wolfram (W) (Im$\bar{3}$m, cubic), isolated Sn solute atom by ML-r2SCAN meta-GGA → heat of solution from its element 1.84 eV
iridium (Ir) (Fm$\bar{3}$m, cubic), isolated In solute atom by ML-r2SCAN meta-GGA → heat of solution from its element 0.51 eV